# Neural-network predictions

Within an ML model of the study of a defect (r2SCAN, against HSE06's band edges), an interstitial H atom in A-type Nd2O3 (remark: further charges may be stable) is found to have a defect's formation energy in mid-gap, under the growth that favours it of 1.18 eV.
Within ML-r2SCAN, quasi-harmonic to first order, monoclinic TbB3O6 in C2/c, monoclinic is found to have a mean linear thermal expansion at 300 K by r2SCAN of 7.6 10⁻⁶/K.
Se hopping between interstitial positions in rhombohedral GeSe2 in R3m, rhombohedral (path: the easiest) was studied in ML-r2SCAN+rVV10 on a learned potential's paths, where its migration barrier equals 0.42 eV.
Within ML-DFT (r2SCAN), tetragonal NdNiSb2 in P4/nmm, tetragonal is found to have a bulk modulus of 76 GPa.
Within ML-DFT (r2SCAN), TiCu2Al on GaP(001) is found to have an interface energy of 0.76 J/m².
A Na vacancy defect in triclinic Na3Ag3U2O6F6 in P-1, triclinic was studied in ML-r2SCAN with HSE06 band edges (remark: further charges may be stable), where its transition level above valence band (0/-1) equals 0.97 eV.
Within ML-DFT (r2SCAN), the (301) surface of YIn3N4 in Imm2 is found to have an ionization potential of 4.48 eV.
O-terminated diamond(100) covered by PtGa2 was studied in ML-DFT (r2SCAN), where its interface energy equals -1.99 J/m².
orthorhombic SrCuSbSeS2 in Pmn2_1, orthorhombic was studied in ML-r2SCAN+rVV10 (remark: without LO-TO splitting), where its highest zone-center phonon equals 314 cm-1.
A Se vacancy defect in triclinic SrSe in P1, triclinic (under the most favorable growth conditions for the defect) was studied in ML-r2SCAN+rVV10 with HSE06 band edges (remark: further charges may be stable), where its formation energy with Fermi level in mid gap equals -0.41 eV.
amorphous Ga20Si13Se26S41 was studied in ML-r2SCAN+rVV10 (remark: a learned potential made the glass), where its Young's modulus equals 22.7 GPa.
Within ML-r2SCAN with hybrid band edges, amorphous La0.8Zr0.2O1.6 on GaN (remark: a learned potential made the glass; this method failed a lab check) is found to have an electron barrier of 1.75 eV.